Output of a DFT surrogate (not simulated directly).

When AsH4Ga(CO3)(OH)2 [Pnma] is calculated with ML-r²SCAN+rVV10 and r²SCAN, the highest polar longitudinal frequency is 3448 cm-1.

We ran ML-r²SCAN and r²SCAN+rVV10 on monoclinic RbBaSbS3 [P2_1/c] and found that its highest polar longitudinal frequency is 356 cm-1.

We ran ML-DFT-r2SCAN on triclinic Ba5LiNpOF14 [P-1] and found that its highest polar longitudinal frequency is 618 cm-1.

We ran ML-r²SCAN+rVV10 and r²SCAN on rhombohedral zinc phosphorus triselenide [R-3] and found that its highest polar longitudinal frequency is 460 cm-1.

When orthorhombic PH4Nb(CO3)(OH)2 [Pnma] is calculated with ML-r²SCAN and r²SCAN+rVV10, the highest polar longitudinal frequency is 3266 cm-1.

When rhombohedral K5MgAs2P3 [R-3m] is calculated with ML-r²SCAN+rVV10 and r²SCAN, the highest polar longitudinal frequency is 398 cm-1.

When tetragonal Tl2MnF4 [I4/mmm] is calculated with ML-r²SCAN+U and HSE06, the highest polar longitudinal frequency is 437 cm-1.

We ran ML-r²SCAN and HSE06 on orthorhombic Mg3LaN3 [Cmcm] and found that its highest polar longitudinal frequency is 685 cm-1.

When hexagonal Er3IrSnS7 [P6_3] is calculated with ML-DFT-r2SCAN, the highest polar longitudinal frequency is 372 cm-1.

We ran ML-DFT-r2SCAN on hexagonal La5Nd5Te4H6O20 [P6_3/m] and found that its highest polar longitudinal frequency is 2849 cm-1.

We ran ML-r²SCAN+U and HSE06 on trigonal Sr14Ca2NbV7O36 [P-3c1] and found that its highest polar longitudinal frequency is 902 cm-1.

We ran ML-r²SCAN+rVV10 and r²SCAN on rhombohedral Rb4HgP2 [R-3m] and found that its highest polar longitudinal frequency is 354 cm-1.

When Sr3GdRhO6 [R-3c] is calculated with ML-r²SCAN and HSE06, the highest polar longitudinal frequency is 587 cm-1.

We ran ML-DFT-r2SCAN on MgAlO(AsO4) [P21/c] and found that its highest polar longitudinal frequency is 1017 cm-1.

When monoclinic Bi3CoSn2Se8 [C2/m] is calculated with ML-r²SCAN+rVV10 and r²SCAN, the highest polar longitudinal frequency is 210 cm-1.

We ran ML-DFT-r2SCAN on ErAgW2O8 [P-1] and found that its highest polar longitudinal frequency is 952 cm-1.